Surrogate-model predictions

surrogate HSE06 gives an Oᵢ-N_{O} pair in β-gallia [C2/m, monoclinic] (remark: shallow levels aren't counted) an E(1+/0) - E_VBM of 2.22 eV.